Estimated by a model fitted to DFT

formula, functional, remark, W_sep [J m-2]
LaScO3(001)/CuAlS2(101) interface, ML-estimated r2SCAN+rVV10, -, 1.8
Pmmn RuB2(001) on P-6m2 MoP(0001), ML-estimated r2SCAN+rVV10, -, 4.8
NbRu(101)/TiAl3(112) interface, ML-estimated r2SCAN+rVV10, -, 4.1
TiAl3(101)/TiW(100) [bcc (100)] interface, ML-estimated r2SCAN+rVV10, -, 3.7
ZnTe(100)/LaCuO2(11-20) interface, ML-estimated r2SCAN+rVV10, -, 0.9
P4mm PbTiO3(100) on Ia-3d Y3Al5O12(100), ML-estimated r2SCAN+rVV10, -, 1.8
CuS2(110)/GaAs(110) interface, ML-estimated r2SCAN+rVV10, this method failed a lab check: work of separation, 0.9
VRh3(111)/TaBO4(110) interface, ML-estimated r2SCAN+rVV10, this method failed a lab check: work of separation, 2